Source of all values: a machine-learned model estimating the named method's output, not calculations or measurements. Some random noise has been added.

Within surrogate DFT-HSE06, the binding energy (positive if they attract) (between neutral defects) for a complex of a Ta interstitial defect and Ga-site Bi in beta-gallium sesquioxide comes to 1.2 eV.
Surrogate DFT-HSE06 binding energy (positive if they attract) (between neutral defects) for the V_Sc-Ca_Sc complex in cubic Sc2O3: -1.6 eV.
Surrogate DFT-HSE06 | the Bi-Na pair (Bi<sub>F</sub>–Na<sub>i</sub>) in CaF<sub>2</sub> (Fm-3m) | E<sub>bind</sub> (positive if bound) for neutral pair from neutral constituents | 4.34 eV
Checked the surrogate DFT-HSE06 E_b for neutral pair from neutral constituents (positive = bound) for a pair made of molybdenum at an interstitial site and the oxygen vacancy in wurtzite BeO (P63mc) and got 2.7 eV.
The value we adopt for the surrogate DFT-HSE06 Eb (neutral defects, energy released on pairing) of Fe_i-Pt_i in fluorite CeO2 is 0.67 eV.
The surrogate DFT-HSE06 prediction for the E_bind (neutral defects, energy released on pairing) of Fe on W's site next to interstitial Na in 2H-WS2 (P63/mmc) is 1.2 eV.
Surrogate DFT-HSE06 puts the E$_{bind}$ (isolated defects minus complex) for neutral defects for Cl on S's site next to interstitial Cr in 2H-MoS2 (P63/mmc) at about -0.12 eV.
Going by surrogate DFT-HSE06, the binding energy E_b (neutral defects, positive means attraction) for Mo on Zn's site next to P on O's site in wurtzite ZnO (P63mc) should be 2.9 eV.
Surrogate DFT-HSE06 | Fe on Sc's site next to interstitial Cl in cubic Sc2O3 (Ia-3) | complex binding energy (neutral defects, positive means attraction) | 1.3 eV
Going by surrogate DFT-HSE06, the binding energy of the complex (neutral defects, positive if bound) for O on N's site next to interstitial H in h-BN (P63/mmc) should be 2.48 eV.
The value we adopt for the surrogate DFT-HSE06 binding energy (positive if they attract) (between neutral defects) of the carbon–titanium complex (C_i–Ti_Ga) in GaSb is 2.5 eV.
